Estimates, from a fitted model

For each compound: ML-estimated bandgap [electronvolts]; ML-estimated thermal conductivity κ [W/(cm K)]; ML-estimated Debye temperature θ_D [K]; ML-estimated heat of formation [eV per atom]
Br<sub>11</sub>Pb<sub>3</sub>PdTl<sub>3</sub>, 1.90 0.00309 110 -0.88
Hg2GaAgS4, 1.38 0.0063 190 -0.41
Ag<sub>6</sub>Co<sub>5</sub>Ge<sub>3</sub>Se<sub>2</sub>Te<sub>12</sub>, 0.47 0.0056 170 -0.17
As<sub>1.88</sub>P<sub>0.12</sub>Os, 0.87 0.109 420 -0.29
I<sub>2</sub>Li<sub>2</sub>O<sub>6</sub>Se<sub>2</sub>Zr, 3.56 0.0141 240 -1.76
CoO<sub>6</sub>Pr<sub>2</sub>Te, 2.34 0.0156 340 -2.52
SnBiCrSe4, 0.48 0.0074 190 -0.49
Cu<sub>2</sub>N<sub>6</sub>O<sub>17</sub>Y<sub>16</sub>, 2.49 0.0354 490 -3.16
HoFe0.72Cr0.28O3 (space group Pnma), 1.93 0.0329 470 -2.94
Ni2NdSbO5, 2.37 0.0256 390 -2.03
MnSe<sub>3</sub>Zn<sub>2</sub>, 2.87 0.0317 240 -0.85
BiO<sub>12</sub>Pb<sub>3</sub>Ta<sub>3</sub>, 3.32 0.0105 310 -2.27
In<sub>5</sub>SSb<sub>3</sub>Sn, 0.23 0.0175 190 -0.19
Br<sub>11</sub>Cs<sub>4</sub>Hg<sub>2</sub>Sb, 2.45 0.00264 120 -1.28
Zn<sub>0.8</sub>Sb<sub>0.2</sub>O, 2.94 0.0323 350 -1.65
BrK<sub>3</sub>MoO<sub>4</sub>, 4.41 0.0129 230 -2.14
Co<sub>0.25</sub>Rh<sub>0.75</sub>As<sub>3</sub>, 0.42 0.092 370 -0.37
NaGa<sub>0.4</sub>In<sub>0.6</sub>Te<sub>2</sub>, 1.40 0.0068 160 -0.70
Ba1.94Sr0.06NiWO6, 3.21 0.0347 410 -2.62
Zn0.98S0.95Ga0.05As0.02, 3.23 0.082 340 -1.00
CdK<sub>10</sub>Mo<sub>8</sub>O<sub>30</sub>, 3.74 0.0155 270 -2.16
F (space group Cmce), 6.25 0.0234 150 -0.22
Ce<sub>3</sub>Ir<sub>3</sub>Sb<sub>4</sub>, 0.17 0.0228 250 -0.98
CsYS2, 3.89 0.0226 270 -2.17
Zn3CoSeS3, 2.42 0.0368 310 -0.83
AsLa<sub>8</sub>Ni<sub>8</sub>O<sub>21</sub>, 2.66 0.0304 430 -2.61
β-Cd<sub>3</sub>O<sub>6</sub>Te, 2.79 0.0386 340 -1.39
Cr<sub>4</sub>HoKMg<sub>2</sub>S<sub>10</sub>, 1.50 0.0185 320 -1.31
Cd<sub>2</sub>In<sub>6</sub>S<sub>12</sub>Se<sub>6</sub>Zn<sub>7</sub>, 2.51 0.0220 240 -0.82
Bi0.45Sb1.55YO4Cl (space group P4/mmm), 2.23 0.0159 330 -2.22
MoO<sub>2.58</sub>F<sub>0.42</sub>, 2.74 0.0410 360 -2.05
Ag<sub>5</sub>S<sub>4</sub>V (space group Cmc2<sub>1</sub>), 1.14 0.00359 170 -0.33